* MnV₃Fe₉Co₃Ni₁₂ (R3m): ML-r2SCAN modulus of rigidity 84 GPa